A fitted model's guesses for possibly hypothetical materials

At the ML-r2SCAN+U level, InCr2GeP2O11 (P1) (at 300 K) shows an isotopically pure lattice thermal conductivity of 6 W/(m K). At the ML-r²SCAN level, K2NiH4 (I4/mmm) (at 300 K) shows an isotopically pure lattice thermal conductivity of 5 W/(m K). According to ML-r2SCAN+U, lithium vanadium oxide (LiVO2) (C2/m) (at 300 K) has an isotopically pure lattice thermal conductivity of 11 W/(m K). According to ML-r²SCAN, tantalum niobium iridium germanide (TaNbIr2Ge2) (Pm) has a mean lattice thermal conductivity with one isotope of each element at 300 K by the Boltzmann equation in r2SCAN of 24 W/(m K). At the ML-r2SCAN+rVV10 level, scandium gallium telluride (ScGaTe3) (R3m) (temperature: 300) shows a mean lattice thermal conductivity with one isotope of each element at 300 K by the Boltzmann equation in r2SCAN of 6 W/(m K). According to ML-r2SCAN+rVV10, ZnIn4P4S (R3m) (at 300 K) has an isotopically pure lattice thermal conductivity of 13 W/(m K). According to ML-r2SCAN+rVV10, calcium magnesium antimonide (CaMg5Sb4) (P-3m1) has a mean lattice thermal conductivity with one isotope of each element at 300 K by the Boltzmann equation in r2SCAN of 1.7 W/(m K). According to ML-r²SCAN, potassium lithium aluminum oxide (KLi4AlO4) (P2_1/c) (at 300 K) has an isotopically pure lattice thermal conductivity of 3.0 W/(m K).